Machine-learning estimates, not calculations

| formula | functional | work of separation W_sep [J m⁻²] |
|---|---|---|
| P4/nmm LaOBr(001) on P-43n Ag3PO4(100) | estimated r2SCAN+rVV10 | 0.73 |
| ScGe2(021) on top of CoAl(110) | estimated r2SCAN+rVV10 | 2.84 |